Rough figures, taken from calculations and perturbed at random

{"compound": "alpha-Al2O3", "space_group": "R-3c", "system": "C replacing an O atom next to a Ge_Al substitution", "method": "approximate HSE06", "complex binding energy for total charge -1 [eV]": 2.72}
{"compound": "bixbyite In2O3", "system": "C on the O sublattice and N substituting for O on neighbouring sites", "method": "approximate HSE06", "remark": "the host may rearrange around C_O(+4)", "binding energy for C_O(+4) + N_O(-1) → C_O–N_O(+3) [eV]": 3.47}
{"compound": "alpha-quartz SiO2", "space_group": "P3221", "system": "Ge on Si's site next to Ge on Si's site", "method": "approximate HSE06", "pair binding energy for a Fermi level at mid-gap [eV]": 0.05}
{"compound": "β-Si3N4", "system": "Ge on Si's site next to O on N's site", "method": "approximate HSE06", "remark": "the host may rearrange around Ge_Si–O_N(-3); some electrons of Ge_Si–O_N(-3) may be the host's own; the host may rearrange around O_N(-1)", "charge-conserving binding energy for Ge_Si(-2) + O_N(-1) → Ge_Si–O_N(-3) [eV]": 0.32}
{"compound": "orthorhombic Si2N2O", "system": "C_N-O_N pair", "method": "approximate HSE06", "remark": "C_N–O_N(0) has rearranged away from the named sites", "binding energy with pair and constituents neutral [eV]": 3}
{"compound": "bulk hexagonal BN", "system": "B on N's site next to Mg on B's site", "method": "approximate HSE06", "remark": "B_N–Mg_B(+3) may not be converged; B_N(+1) may not be converged", "defect-pair binding energy for B_N(+1) + Mg_B(+1) + h⁺ → B_N–Mg_B(+3) [eV]": 7.76}
{"compound": "HfZrO4", "space_group": "Pc", "system": "F_O substitution paired with scandium replacing a hafnium atom, an ordered alloy", "method": "approximate HSE06", "remark": "the host may rearrange around Sc_Hf(+1)", "pair binding energy for a Fermi level at the host's own trapped hole's level [eV]": 0.16}
{"compound": "m-HfO2", "system": "one N atom in place of a host O atom with one H atom in an interstitial position as its nearest neighbour", "method": "approximate HSE06", "binding energy (positive if they attract) (N_O(+1) + H_i(+1) → N_O–H_i(+2)) [eV]": 0.73}
{"compound": "wurtzite GaN", "space_group": "P63mc", "system": "C at a N site paired with Ge at a Ga site", "method": "approximate HSE06", "fixed-charge binding energy for C_N(0) + Ge_Ga(+1) → C_N–Ge_Ga(+1) [eV]": 0.41}
{"compound": "monoclinic Ga2O3", "system": "substitutional Li on the Ga sublattice beside Fe in place of one Ga atom", "method": "approximate HSE06", "binding energy (positive if they attract) (Fe_Ga(0) + Li_Ga(-2) → Fe_Ga–Li_Ga(-2)) [eV]": 0.1}
{"compound": "SiGe, ordered as zinc blende (the real alloy is random)", "system": "V_Si defect next to interstitial F", "method": "approximate HSE06", "remark": "v_Si–F_i(-1) can rearrange into a lower defect; F_i can rearrange into a lower defect", "binding energy of the -1 complex [eV]": 1.73}
{"compound": "4H-SiC", "space_group": "P63mc", "system": "Ga in place of one Si atom beside a B_Si substitution", "method": "approximate HSE06", "pair binding energy (B_Si(0) + Ga_Si(0) → B_Si–Ga_Si(0)) [eV]": 0.58}
{"compound": "zinc-blende GaP", "space_group": "F-43m", "system": "Cd on Ga's site next to O on P's site", "method": "approximate HSE06", "fixed-charge binding energy for Cd_Ga(-1) + O_P(-1) → Cd_Ga–O_P(-2) [eV]": 0.34}
{"compound": "monoclinic ZrO2", "system": "Y atom occupying a Zr site beside Y replacing a Zr atom", "method": "approximate HSE06", "complex binding energy with E_F at the conduction band's bottom [eV]": 0.09}
{"compound": "c-Si", "system": "one As atom in place of a host Si atom and Te at a site normally held by Si side by side", "method": "approximate HSE06", "binding energy (positive if they attract) (As_Si(+1) + Te_Si(0) → As_Si–Te_Si(+1)) [eV]": 0.67}
{"compound": "wurtzite ZnO", "system": "F on O's site next to Si on Zn's site", "method": "approximate HSE06", "stabilization energy of the pair in F_O(+1) + Si_Zn(+2) → F_O–Si_Zn(+3) [eV]": -1.3}
{"compound": "zinc-blende GaAs", "system": "Cu in place of one Ga atom paired with a Ga atom occupying an As site", "method": "approximate HSE06", "remark": "Cu_Ga–Ga_As(+2) can rearrange into a lower defect; Cu_Ga–Ga_As can rearrange into a lower defect", "charge-conserving binding energy for Cu_Ga(0) + Ga_As(+1) + h⁺ → Cu_Ga–Ga_As(+2) [eV]": 2.38}
{"compound": "rutile SnO2", "system": "single Zn atom replacing Sn directly beside the F_O substitutional defect", "method": "approximate HSE06", "energy lowering upon pairing, F_O(+1) + Zn_Sn(-2) → F_O–Zn_Sn(-1) [eV]": 1.77}
{"compound": "bixbyite Sc2O3", "system": "Zr on the Sc sublattice immediately neighbouring one Al atom in place of a host Sc atom", "method": "approximate HSE06", "stabilization energy of the pair in Al_Sc(0) + Zr_Sc(-1) → Al_Sc–Zr_Sc(-1) [eV]": 0.5}
{"compound": "zinc-blende GaSb", "system": "one Si atom in place of a host Sb atom and an empty Sb lattice site side by side", "method": "approximate HSE06", "remark": "Si_Sb–v_Sb can rearrange into a lower defect; v_Sb can rearrange into a lower defect", "energy gain upon Si_Sb(-1) + v_Sb(+1) + 2 h⁺ → Si_Sb–v_Sb(+2) [eV]": 0.52}
{"compound": "alpha-Ge", "system": "single Ge vacancy and the O_i defect on neighbouring sites", "method": "approximate HSE06", "binding energy (positive if they attract) (Fermi level at the conduction band's bottom) [eV]": 1.04}
{"compound": "anatase (TiO2)", "system": "1NN complex of F at a site normally held by O with the O vacancy", "method": "approximate HSE06", "neutral-state association energy [eV]": 0.02}